To the reader: each result here is what a machine-learned model estimates the named functional would give, not a calculation or measurement. Some random noise has been added.

The relaxed separation energy per unit area for an overlayer of Ir(111) on TiN(110) (rock salt structure) with zirconium at a coverage of 0.15 ML at the buried interface (remark: this method has passed no lab check, and failed one on pairs that react), according to ML-predicted r2SCAN+rVV10, is 3.0 J m⁻².
With exchange and correlation described by ML-predicted r2SCAN+rVV10, the relaxed work of adhesion for a layer of Cd(0001) on a substrate of TiO2-terminated BaTiO3(001) (cubic perovskite structure) with a sheet density of 1.2e15 sulfur atoms per cm² sandwiched between them (remark: this method failed a lab check: a work of adhesion's change between two substrates) is 0.4 J m⁻².
Note on CoAl(110) on ZrO2(-111) (baddeleyite structure) with a sheet density of 9.0e14 oxygen atoms per cm² trapped beneath the film (remark: not checked against measurements): relaxed work of separation with ML-predicted r²SCAN is 1.12 J m⁻².
The value we adopt for the ML-predicted r2SCAN+rVV10 relaxed separation work of a film of Rh(111) on La2SiO5(100) (X1 oxyorthosilicate structure) with 9.5 atoms/nm² of chlorine at the interface (remark: this method failed a lab check: a work of adhesion's change between two substrates) is 0.8 J m⁻².
Modelling Ce(001)/TaSi2(10-11) (C40 structure) with 11.7 atoms/nm² of aluminum between film and substrate (remark: this method has passed no lab check, and failed one on pairs that react) with ML-predicted r2SCAN+rVV10, one finds that the relaxed work of separation is 2.9 J m⁻².
The ML-predicted r²SCAN value of the work of separation after relaxation for the interface between Li(110) and AlN(11-20) (wurtzite structure) containing 3.7e14 fluorine atoms per square centimetre (remark: not checked against measurements) is about 1.5 J m⁻².
For the relaxed separation energy per unit area of the W(110)/HfO2(210) (polar orthorhombic hafnia structure) interface with an amount of hydrogen equivalent to 3/4 ML (remark: not checked against measurements), ML-predicted r²SCAN yields 0.6 J m⁻².
ML-predicted r²SCAN interfacial work of separation (both surfaces relaxed, impurity retained by the one that binds it more strongly) for W(110) on CaZrO3(001) (orthorhombic perovskite structure) with chromium at 9.8 atoms per nm² trapped beneath the film (remark: not checked against measurements): 1.4 J m⁻².
The ML-predicted r²SCAN value of the work of adhesion (energy per area to part the interface into relaxed surfaces, leaving the impurity where the energy is lower) for an interface holding sulfur at a dose of 1.2e15 cm^-2 between Pt(001) and PdCoO2(01-12) (delafossite structure) (remark: not checked against measurements) is 0.61 J m⁻².
